* YbGe6AsRh6 (P21/m): ML-r2SCAN CIELAB lightness L* 75.5
* Y2Lu4O9 (Pnma): ML-r2SCAN Fröhlich α (electrons) 2.08
* HgAsN (P3m1): ML-r2SCAN+rVV10 and r2SCAN magnitude of dh 5.07 pC/N
* BaSrPoO (P63mc): ML-r2SCAN shifted to the HSE06 gap with spin–orbit coupling direct optical absorption coefficient α at λ = 589 nm 0.6 per μm
* Hf4Ti4Te8As4Pt (C2/m): ML-r2SCAN solar absorptance of an opaque sample 55.1 %
* YMo4B4 (P42/nmc): ML-r2SCAN R at λ = 550 nm 54.8 %
* Ti2Cr4Ge5 (Ibam): ML-r2SCAN longitudinal acoustic velocity 5.51 km/s
* SrLaAuTeSe2 (Cmcm): ML-r2SCAN+rVV10 formation enthalpy with spin-orbit coupling -1.61 eV atom⁻¹
* Ti2Ga5Ge (Cmmm): ML-r2SCAN VLT (10 nm film) 13.1 %
* Ta2Ga5 (P4/mbm): ML-r2SCAN VLT (10 nm film) 20.1 %
* Sc3CrO6 (R-3), at 300 kelvin: ML-r2SCAN+U isochoric volumetric heat capacity 2.73 MJ/(m³ K)
* Ca2WO5 (C2): ML-r2SCAN maximum longitudinal piezoelectric coefficient d33* 16.9 pC/N